| formula | space group | functional | result |
|---|---|---|---|
| orthorhombic CrAu2BaS4 | C2221 | ML-DFT (r2SCAN) | cohesive energy per atom 3.96 eV/atom |
| orthorhombic ordered Sr0.75Ca0.25P | I212121 | ML-r2SCAN + spin-orbit coupling | r2SCAN Eg w/ SOC 0.92 eV |
| hexagonal Au3IrBa2 | P63/mmc | ML-DFT (r2SCAN) | reflectivity (550 nm) 49.0 % |
| tetragonal Ru4V3Th | P4/mmm | ML-DFT (r2SCAN) | magnetisation μ0M 0.078 T |